# Properties predicted by machine learning (not first-principles results)

Q: What does ML-DFT (r2SCAN) give for GeMn3 [Pm-3n, #223]?
A: The bulk modulus is 72 GPa.

Task: estimate the ML-r²SCAN+rVV10 result for Ce2RbS8Sb [Cm, #8].
Answer: effective mass of a hole (m*_h) 3.9 m₀